Machine-learning estimates, not calculations

Ge, pair made of a substitutional B impurity and Co in an interstitial position
functional: ML-predicted HSE06
binding energy ((B_Ge–Coᵢ)[0] formed from B_Ge[-1] + Coᵢ[+1], positive = bound): 0.39 eV

InGaZnO₄ (P2/m), pair made of Ba substituting for Ga and Hf substituting for In, long-range-ordered alloy
functional: estimated HSE06
binding energy (Fermi level at the valence band maximum, positive = bound): 0.04 eV

MgO, pair made of Sc substituting for Mg and Li in an interstitial position
functional: ML-HSE06
binding energy ((Sc_Mg–Liᵢ)[+2] formed from Sc_Mg[+1] + Liᵢ[+1], positive = bound): -0.49 eV

sinoite (Si₂N₂O), pair made of I substituting for O and Te substituting for N
functional: surrogate HSE06
binding energy ((I_O–Te_N)[0] formed from I_O[-1] + Te_N[+1], positive = bound): 1.09 eV

ZnTe, pair made of Mo substituting for Zn and vanadium in an interstitial position
functional: ML-predicted HSE06
binding energy (Fermi level in the middle of the gap, positive = bound): 0.53 eV

ZrSiO4 (I41/amd), As on Zr's site next to P on O's site
functional: ML-HSE06
binding energy ((As_Zr–P_O)[-2] formed from As_Zr[-1] + P_O[-1], positive = bound): 0.91 eV

AlN, pair made of Cl substituting for N and Cl substituting for N
functional: estimated HSE06
binding energy ((Cl_N–Cl_N)[0] formed from Cl_N[0] + Cl_N[0], positive = bound): 0.49 eV

monoclinic HfO2 (P21/c), Ti on Hf's site next to interstitial Cu
functional: ML-estimated HSE06
binding energy ((Ti_Hf–Cuᵢ)[-1] formed from Ti_Hf[-1] + Cuᵢ[0], positive = bound): 0.85 eV

bixbyite Y₂O₃, pair made of Al substituting for Y and vanadium in an interstitial position
functional: surrogate HSE06
binding energy ((Al_Y–vanadiumᵢ)[+3] formed from Al_Y[0] + vanadiumᵢ[+3], positive = bound): 1.21 eV

alpha-SnO (P4/nmm), Mg on Sn's site next to P on Sn's site
functional: estimated HSE06
binding energy ((Mg_Sn–P_Sn)[+1] formed from Mg_Sn[0] + P_Sn[+1], positive = bound): 0.38 eV

wurtzite ZnO (P63mc), Te on O's site next to interstitial vanadium (V, which isn't a vacancy)
functional: ML-predicted HSE06
binding energy (Fermi level at the conduction band minimum, positive = bound): 0.28 eV

zinc-blende SiGe, pair made of Sb substituting for Si and vanadium substituting for Ge, long-range-ordered alloy
functional: ML-HSE06
binding energy ((Sb_Si–vanadium_Ge)[0] formed from Sb_Si[+1] + vanadium_Ge[-1], positive = bound): 0.82 eV

2H-MoS₂, pair made of As substituting for S and B substituting for Mo
functional: ML-predicted HSE06
binding energy ((As_S–B_Mo)[+1] formed from As_S[0] + B_Mo[0] + h⁺, positive = bound): 1.38 eV

alpha-quartz SiO₂ (P3₂21), pair made of an O-site vacancy and H in an interstitial position
functional: ML-estimated HSE06
binding energy (neutral defects, positive = bound): 1.08 eV

zinc-blende GaP (F-43m), K on Ga's site next to S on P's site
functional: ML-predicted HSE06
binding energy ((K_Ga–S_P)[+1] formed from K_Ga[0] + S_P[+1], positive = bound): 0.66 eV

AlAs, pair made of F substituting for As and Ni in an interstitial position
functional: ML-HSE06
binding energy (Fermi level at the conduction band minimum, positive = bound): 0.96 eV